Wherever a method is named below, the value is a machine-learned estimate of what it would give, not a calculation or measurement. Some random noise has been added.

The ML-estimated DFT-HSE06 value of the total complex binding energy (summed formation energies of the neutral constituents minus that of the neutral cluster) for a single Mg2NV defect in Si is 6.1 eV.
System: the hafnium–fluorine complex (Hf_i–F_i) in zinc-blende GeSi (ordered alloy); functional: ML-estimated DFT-HSE06; binding energy (isolated defects minus complex) for neutral pair from neutral constituents: about 1.05 eV.
Method: ML-estimated DFT-HSE06; property: capture energy (drop in energy on adding one neutral interstitial to the neutral cluster); structure: the Cl_i defect held at a single Sn2V defect in diamond cubic Si (Fd-3m, no. 227); value: about 2.92 eV.
For the O_i–Ag_Ge center in diamond-cubic Ge (Fd-3m), we find the ML-estimated DFT-HSE06 binding energy for neutral pair from neutral constituents (energy released on pairing) to be 0.47 eV.
Within ML-estimated DFT-HSE06, the sequential binding energy (energy with which the preformed neutral cluster holds one further neutral interstitial) for a single titanium interstitial attached to a cluster of two Ge substituted next to a vacancy in diamond cubic Si (Fd-3m) comes to about 3.2 eV.
Note that the ML-estimated DFT-HSE06 pair binding energy (energy cost of separating the pair) for neutral defects for a titanium–hydrogen defect pair (Ti_Ge–H_i) in Ge (germanium) is about 1.2 eV.
At the ML-estimated DFT-HSE06 level, the association energy (neutral pair from neutral constituents, positive means attraction) for the Co–Sr complex (Co$_{i}$–Sr$_{Ge}$) in zinc-blende SiGe (F$\bar{4}$3m, atomically ordered alloy) is about 2.5 eV.
The ML-estimated DFT-HSE06 prediction for the vacancy-dopant cluster binding energy (amount by which the neutral cluster lies below all its isolated neutral parts) of a vacancy decorated with two C and two Ge on adjacent substitutional sites in silicon-I is 2.3 eV.
